Machine-learning estimates, not calculations

LiAlGe(110) covered by Zn₂SnO₄(001) [spinel (100)] by ML-r2SCAN+rVV10 -> work of separation 1.74 J/m²
Ba₂HfS₄(001) covered by Rb₂O(110) by ML-r2SCAN+rVV10 -> work of separation 0.59 J/m²
PtTe₂(0001) covered by V₃Sb(110) by ML-r2SCAN+rVV10 -> work of separation 3.07 J/m²
Pd₃Te₂(021) covered by YPd₃(111) by ML-r2SCAN+rVV10 -> work of separation 2.36 J/m²
ferroelectric orthorhombic HfO₂(100) covered by ZrB₂(112̄0) by ML-r2SCAN+rVV10 (remark: this method failed a lab check: work of separation) -> work of separation 2.32 J/m²
Pt(111)/scheelite-type HfGeO₄(112) by ML-r2SCAN+rVV10 (remark: this method failed a lab check: a work of adhesion's change between two substrates) -> work of separation 1.48 J/m²
Pm-3m Ni3Ge(111) on P63/mmc NiSb(0001) by ML-r2SCAN+rVV10 -> work of separation 3.45 J/m²
BaPdS₂(010) covered by NiWO₄(120) by ML-r2SCAN+rVV10 -> work of separation 0.92 J/m²